ML estimates for known or invented materials:

[ML-r2SCAN meta-GGA] Sr2Ru3Re5 (C2): plasma frequency = 2.54 eV
[ML-r2SCAN+rVV10] monoclinic Ba₂PaSb₃ (C2/m, #12): effective mass of holes = 1.51 m_e